Machine-learning estimates for known or invented materials (not simulated directly)

At the ML-r2SCAN meta-GGA level, Cs3SnF7 [P4/mbm] shows a high-frequency dielectric constant ε∞ (r2SCAN) of 2.2.
According to ML-r2SCAN and r2SCAN+rVV10, As2O3 [R-3m] has an electronic dielectric constant of 3.9.
According to ML-r2SCAN meta-GGA, Sm2O2(SO4) [C2/c] has a high-frequency dielectric constant ε∞ (r2SCAN) of 3.5.
At the ML-r2SCAN meta-GGA level, Zn2GeO4 [Pnma] shows a high-frequency dielectric constant ε∞ (r2SCAN) of 3.3.
According to ML-HSE06 hybrid DFT, CaSiO3 [C2] has an electronic dielectric constant of 2.6.
At the ML-r2SCAN+U and HSE06 level, Er9Ti8Cr3Sn2O38 [R-3] shows an electronic dielectric constant of 4.8.
At the ML-r2SCAN meta-GGA level, LaScP4O13 [C2/c] shows an electronic dielectric constant of 2.8.
At the ML-r2SCAN and r2SCAN+rVV10 level, Na2HgGeS4 [I-42m] shows an electronic dielectric constant of 5.2.
According to ML-HSE06 hybrid DFT, GeSeS [Ima2] has an electronic dielectric constant of 4.9.
At the ML-HSE06 hybrid DFT level, Sr3InCrO6 [R-3c] shows an electronic dielectric constant of 3.9.
According to ML-HSE06, on the structure from r2SCAN+rVV10, Nb2Al2In2Te5Se5 [P-1] has an ε∞ (HSE06) of 9.
According to ML-HSE06 hybrid DFT, Ge3TeS2 [P3m1] has an electronic dielectric constant of 22.
At the ML-HSE06 hybrid DFT level, Ag2FeSnS4 [P-1] shows an electronic dielectric constant of 6.5.
According to ML-HSE06, on the structure from r2SCAN+U, MgBiFeRuO6 [R3] has an electronic dielectric constant of 6.7.
According to ML-HSE06 hybrid DFT, TiF5 [C2/c] has an electronic dielectric constant of 2.4.
According to ML-r2SCAN meta-GGA, Cu3SiSe3 [C2/c] has a high-frequency dielectric constant ε∞ (r2SCAN) of 9.
At the ML-r2SCAN and r2SCAN+rVV10 level, RbAmPS4 [P21/m] shows an electronic dielectric constant of 5.1.
According to ML-r2SCAN meta-GGA, OsBeGe [I4mm] has an electronic dielectric constant of 17.
According to ML-r2SCAN meta-GGA, Ca2IF3 [C2221] has an electronic dielectric constant of 2.9.
According to ML-r2SCAN meta-GGA, LaTiSbO6 [P1] has a high-frequency dielectric constant ε∞ (r2SCAN) of 4.2.
According to ML-HSE06 hybrid DFT, Co5O8 [C2/m] has an electronic dielectric constant of 7.0.
At the ML-HSE06 hybrid DFT level, K2CuVSe2S2 [C2] shows an electronic dielectric constant of 4.7.
At the ML-HSE06 hybrid DFT level, Y2Cu2GeO7 [P-421m] shows an electronic dielectric constant of 3.8.
According to ML-HSE06 hybrid DFT, RaTaNbO6 [P-31c] has an electronic dielectric constant of 3.6.